Formula  Theory  Remark  Result
SnO2(100) with a PtTe(0001) overlayer  ML-r2SCAN+rVV10 with HSE06 band edges  this method failed a lab check  n-type Schottky barrier -0.3 eV
amorphous silicon boron phosphorus oxide (Si0.63B0.31P0.06O1.875)  ML-r2SCAN+rVV10  a learned potential made the glass  modulus of elasticity in tension 48 GPa
a-ZrO2 with a CuPt overlayer  ML-r2SCAN meta-GGA  a learned potential made the glass; this method failed a lab check  metal gate effective work function 4.7 eV
Mo(110)/BaMoO4(112) interface, fit 2  ML-r2SCAN+rVV10  this method failed a lab check  work of separation (WoS) 1.4 J/m2